| Compound | Symmetry | System | Theory | Remark | Result |
|---|---|---|---|---|---|
| AuInSe2 | Fdd2 | neutral Se vacancy, Se-rich | ML-r2SCAN+rVV10 | - | energy of formation 1.86 eV |
| ZnO2 | Pa-3 | Al on Zn's site | an ML model of the study of a defect (r2SCAN, against HSE06's band edges) | further charges may be stable | formation energy of the defect with the Fermi level at mid-gap, under growth conditions that favour it 0.62 eV |
| K<sub>11</sub>S<sub>66</sub>Sn<sub>23</sub> glass | - | - | ML-r2SCAN+rVV10 | a learned potential made the glass | elastic modulus 20.7 GPa |
| TiAl on diamond(001) | - | - | ML-DFT (r2SCAN) | - | interfacial energy 2.78 J/m^2 |